# Neural-network predictions for known or invented materials (not first-principles results)

According to ML-r²SCAN+rVV10 with HSE06 band edges, W(110) on GeO2(100) (rutile structure) has an n-type Schottky barrier of 0.27 eV.

At the ML-r²SCAN+rVV10 with HSE06 band edges level, CoAl(110) on SrO(110) (rock salt structure) shows an n-type Schottky barrier of 1.53 eV.

According to ML-r²SCAN+rVV10 with HSE06 band edges, Zn(0001) on a HfO2(001) (baddeleyite type) substrate has an n-type Schottky barrier of 1.33 eV.

According to ML-r²SCAN+rVV10 with HSE06 band edges, Cu3Au(111) on an In2O3(0001) (corundum type) substrate has an n-type Schottky barrier of -0.02 eV.

At the ML-r²SCAN+rVV10 with HSE06 band edges level, Pd(001) on La2O3(0001) (A-type sesquioxide structure) shows an n-type Schottky barrier of 2.79 eV.

According to ML-r²SCAN+rVV10 with HSE06 band edges, TiAl(101) on a baryte-structured BaSO4(001) substrate has an n-type Schottky barrier of 3.00 eV.

According to ML-r²SCAN+rVV10 with HSE06 band edges, Pd(111) on an Al2O3(01−12) (corundum type) substrate has an n-type Schottky barrier of 4.69 eV.

At the ML-r²SCAN+rVV10 with HSE06 band edges level, La(001) on a Ga2O3(11−20) (corundum type) substrate shows an n-type Schottky barrier of 0.11 eV.